{"formula": "Nb2InHfSe2", "sg": "P21, No. 4", "xc": "ML-r2SCAN meta-GGA", "modulus of rigidity [GPa]": 49}
{"formula": "Sr6CaZr(BO3)6", "sg": "R-3", "case": "La on Ca's site, in the growth that favours it most", "xc": "ML-r2SCAN with HSE06 band edges", "remark": "further charges may be stable", "formation energy ΔEf with the Fermi level at the center of the bandgap [eV]": -0.49}